Rough figures, taken from calculations and perturbed at random

According to approximate DFT-HSE06, the carbon-magnesium pair (C$_{O}$–Mg$_{Hf}$) in monoclinic hafnium oxide has an E$_{bind}$ (C$_{O}^{••••}$ + Mg$_{Hf}$′′ ⇌ (C$_{O}$–Mg$_{Hf}$)$^{••}$, positive means attraction) of 3.83 eV. At the approximate DFT-HSE06 level, Zn on Ga's site next to interstitial F in wurtzite GaN (space group P63mc) (remark: Zn_Ga–F_i can rearrange into a lower defect; F_i can rearrange into a lower defect) shows an E$_{bind}$ (neutral defects, positive means attraction) of 1.51 eV. At the approximate DFT-HSE06 level, the beryllium-zinc pair (Be$_{Ga}$–Zn$_{Ga}$) in monoclinic gallium oxide shows an E$_{bind}$ (neutral defects, positive means attraction) of 0.56 eV. At the approximate DFT-HSE06 level, As on Si's site next to S on Si's site in diamond cubic Si (space group Fd-3m) shows an E$_{bind}$ (neutral defects, positive means attraction) of 1.54 eV.